Machine-learning estimates for possibly hypothetical materials (not first-principles results):

Zn2PtCu (P63/mmc), neutral Pt vacancy, Pt-rich by ML-DFT (r2SCAN) => defect formation enthalpy ΔH_f 1.70 eV
HgMgTe (Hg content 31.25%)/CdTe heterojunction, strained to ZnSe (001) by ML-HSE06 + spin-orbit coupling (remark: this method failed a lab check) => conduction band offset ΔE_c (positive if lower in the first layer) -0.12 eV
Bi4TmY (I422) by ML-r²SCAN+rVV10 => bulk modulus B_0 59 GPa
CrIn2O6 (P4_2/mnm), zirconium at the indium position (Zr_In) by ML-r²SCAN with HSE06 band edges (remark: further charges may be stable) => (0/+) thermodynamic transition level above the valence band edge 1.30 eV
cubic TaIr3(100) deposited on orthorhombic MoO3(100) by ML-r²SCAN+rVV10 (remark: this method failed a lab check) => work per unit area to separate the interface into two free surfaces 2.26 J m-2
Co2PN3 (Cmce) by ML-DFT (r2SCAN) (remark: without LO-TO splitting) => maximum zone-center phonon frequency (no LO-TO splitting) 1031 1/cm
cadmium telluride (CdTe) (F-43m), diffusion of interstitial tellurium, path: the easiest by ML-r²SCAN+rVV10 on a learned potential's paths => E_mig 0.10 eV
Pt3Zn on Ge(001) by ML-r²SCAN with HSE06 band edges (remark: this method failed a lab check) => n-type SBH 0.66 eV
cubic ScPtSb(100)/rhombohedral Ba2NF(10-14) by ML-r²SCAN+rVV10 with HSE06 band edges => valence band offset ΔE_v (positive if lower in the substrate) 1.38 eV
Zn3MnY2TeO10 (Cmm2) by ML-r²SCAN+U and HSE06 => optical dielectric constant 3.84
Li2Ti6Mo3S9O13 (P-1) by ML-r²SCAN and r²SCAN+rVV10 => low-frequency dielectric constant 26.7
AgMg(110)/CrB-structured VB(111) by ML-r²SCAN+rVV10 (remark: this method failed a lab check) => reversible work per unit area to separate the interface into two free surfaces 2.59 J m-2
hexagonal TaS2(0001)/M'-type GdTaO4(001) interface by ML-r²SCAN+rVV10 with HSE06 band edges (remark: this method failed a lab check; 4f levels left out) => n-type SBH 3.12 eV
Pt2Ru2Ca4Cs6O13 (R-3m) by ML-DFT (r2SCAN) => predicted band-gap energy 0.50 eV
a-Ge41Sb4Te13Se42 by ML-r²SCAN with HSE06's shift (remark: a learned potential made the glass; this method failed a lab check) => predicted E_Tauc 0.83 eV
Zn3Al2Na2Se6 (Pc) by ML-r²SCAN+rVV10 => effective mass of electrons 0.270 m_0
LaAlO3/LaGaO3 heterojunction, strained to Ba0.5Pb0.5SnO3 (001) by an ML model of a dielectric-dependent hybrid + spin-orbit coupling (remark: this method failed a lab check) => conduction band offset ΔE_c (positive if lower in the first layer) 0.05 eV
Mg3Mo7O24 (Pc) by ML-r²SCAN+U => bulk modulus B_0 32.5 GPa
Pt(111)/ML PtTe2 by ML-r²SCAN+rVV10 with HSE06 band edges (remark: this method failed a lab check) => n-type SBH 1.02 eV
In4GeS4 (Pa-3), S on Ge's site by ML-r²SCAN+rVV10 with HSE06 band edges (remark: further charges may be stable) => (0/+) thermodynamic transition level above the valence band edge 1.53 eV
Zn2MgN2 (P-3m1) by ML-r²SCAN+rVV10 => effective mass of electrons 0.131 m_0
amorphous B55Ta27Al18 oxide by ML-DFT (r2SCAN) (remark: a learned potential made the glass) => static dielectric constant 7.26
monoclinic calcium gallate, lithium at the calcium position (Li_Ca) by ML-r²SCAN with HSE06 band edges (remark: further charges may be stable) => acceptor ionization energy (−/0) 1.54 eV
Cs3KHg2S4 (Ibam), temperature: 300 by ML-DFT (r2SCAN) => isotropic average of the lattice thermal conductivity tensor at 300 K without isotopic disorder (phonon Boltzmann equation, r2SCAN meta-GGA) 0.39 W/m-K